# Approximate values from a learned model for possibly hypothetical materials (not simulated directly)

Task: estimate the ML-r2SCAN shifted to the HSE06 gap result for magnesium selenide (P6_3/mmc).
Answer: direct absorption at 589 nm 0.0 per μm

Task: estimate the ML-r2SCAN shifted to the HSE06 gap+SOC result for Ba2Ca2Bi2Se (I4/mmm).
Answer: direct absorption at 589 nm 29.2 per μm

Q: What does ML-r2SCAN+U shifted to the HSE06 gap give for Sr2Mn5F14 (P-6m2)?
A: The direct absorption at 589 nm is 0.0 per μm.

Q: What does ML-r2SCAN+rVV10 shifted to the HSE06 gap give for RbNpSbS4 (Imma)?
A: The direct absorption at 589 nm is 1.3 per μm.

Task: estimate the ML-r2SCAN shifted to the HSE06 gap result for ordered Ga0.75In0.25P (P-43m).
Answer: direct absorption at 589 nm 0.3 per μm

Task: estimate the ML-r2SCAN+rVV10 shifted to the HSE06 gap result for C28H28CoN2O6 (P-1).
Answer: direct absorption at 589 nm 0.0 per μm

Task: estimate the ML-r2SCAN+rVV10 shifted to the HSE06 gap result for CsScP2Se4S3 (C2).
Answer: direct absorption at 589 nm 0.0 per μm

Q: What does ML-r2SCAN shifted to the HSE06 gap give for Ba5In2Ga2IrO13Cl (P6_3/mmc)?
A: The direct absorption at 589 nm is 0.5 per μm.

Task: estimate the ML-r2SCAN+rVV10 shifted to the HSE06 gap result for Li2CeBr6 (P-31c).
Answer: direct absorption at 589 nm 0.0 per μm

Task: estimate the ML-r2SCAN+rVV10 shifted to the HSE06 gap result for S14H10BF3O4 (P-1).
Answer: direct absorption at 589 nm 0.0 per μm

Task: estimate the ML-r2SCAN shifted to the HSE06 gap result for Cs2(H6TeO6)(SO4) (P21/c).
Answer: direct absorption at 589 nm 0.0 per μm

Q: What does ML-r2SCAN shifted to the HSE06 gap give for RbNpV2O8 (C2/m)?
A: The direct absorption at 589 nm is 0.0 per μm.

Q: What does ML-r2SCAN shifted to the HSE06 gap give for Cs3RbHg4Br4F24 (Cc)?
A: The direct absorption at 589 nm is 0.0 per μm.

Task: estimate the ML-r2SCAN+rVV10 shifted to the HSE06 gap result for TlAg2YCl6 (Aem2).
Answer: direct absorption at 589 nm 0.0 per μm

Task: estimate the ML-r2SCAN+rVV10 shifted to the HSE06 gap result for Na3Mn2PaTe6 (C2/m).
Answer: direct absorption at 589 nm 6.3 per μm

Task: estimate the ML-r2SCAN+rVV10 shifted to the HSE06 gap result for Sn2GeS9 (P2_1/m).
Answer: direct absorption at 589 nm 2.8 per μm

Task: estimate the ML-r2SCAN+rVV10 shifted to the HSE06 gap result for La7ScAl2Se16 (Cmc2_1).
Answer: direct absorption at 589 nm 2.4 per μm

Task: estimate the ML-r2SCAN+rVV10 shifted to the HSE06 gap result for Ca3GeSe2S2 (C2).
Answer: direct absorption at 589 nm 1.5 per μm

Q: What does ML-r2SCAN+rVV10 shifted to the HSE06 gap give for C10H8AgClN2 (C2/c)?
A: The direct absorption at 589 nm is 0.0 per μm.

Q: What does ML-r2SCAN+rVV10 shifted to the HSE06 gap give for CsCrC2SeS6 (C2)?
A: The direct absorption at 589 nm is 0.0 per μm.

Q: What does ML-r2SCAN+rVV10 shifted to the HSE06 gap give for Mg3ZnSe4 (P-43m)?
A: The direct absorption at 589 nm is 0.0 per μm.

Q: What does ML-r2SCAN+rVV10 shifted to the HSE06 gap give for ZrH5C5Br2F (P4mm)?
A: The direct absorption at 589 nm is 0.0 per μm.

Q: What does ML-r2SCAN+rVV10 shifted to the HSE06 gap give for C5H8N2O3 (P2_1)?
A: The direct absorption at 589 nm is 0.0 per μm.

Q: What does ML-r2SCAN+rVV10 shifted to the HSE06 gap give for Na2Ag2ThSe4 (C2/m)?
A: The direct absorption at 589 nm is 0.2 per μm.

Task: estimate the ML-r2SCAN+rVV10 shifted to the HSE06 gap result for CdBeBr4 (P-42c).
Answer: direct absorption at 589 nm 0.0 per μm

Task: estimate the ML-r2SCAN+rVV10 shifted to the HSE06 gap result for C11H9BrN4S (Pc).
Answer: direct absorption at 589 nm 0.0 per μm

Task: estimate the ML-r2SCAN+rVV10 shifted to the HSE06 gap result for ordered Bi2Se1.5S1.5 (R3m).
Answer: direct absorption at 589 nm 13.7 per μm

Q: What does ML-r2SCAN+rVV10 shifted to the HSE06 gap give for BaSrBeAs2 (Cmc2_1)?
A: The direct absorption at 589 nm is 6.3 per μm.

Task: estimate the ML-r2SCAN+rVV10 shifted to the HSE06 gap result for C28Cl16N4O2S2 (P-1).
Answer: direct absorption at 589 nm 0.2 per μm

Q: What does ML-r2SCAN+rVV10 shifted to the HSE06 gap give for ordered Mg0.5Cd0.5Se (P-1)?
A: The direct absorption at 589 nm is 0.0 per μm.

Q: What does ML-r2SCAN shifted to the HSE06 gap give for Cs2K2MgZnF8 (P-1)?
A: The direct absorption at 589 nm is 0.0 per μm.

Q: What does ML-r2SCAN+rVV10 shifted to the HSE06 gap give for KTbSeS (P6_3mc)?
A: The direct absorption at 589 nm is 0.0 per μm.